Machine-learning estimates, not calculations

Crystal	Symmetry	System	Theory	Migration barrier [eV]
rhombohedral LiTaO$_3$	R3c	tungsten diffusing interstitially, +2 charge state	surrogate r²SCAN	2.24